Al₀.₂₅Ga₀.₇₅As/In₀.₀₆₂₅Al₀.₉₃₇₅As₀.₉₃₇₅P₀.₀₆₂₅, strained to GaAs (001) by ML-HSE06 + SOC (remark: this method failed a lab check) => valence-band offset (Al₀.₂₅Ga₀.₇₅As minus In₀.₀₆₂₅Al₀.₉₃₇₅As₀.₉₃₇₅P₀.₀₆₂₅) 0.40 eV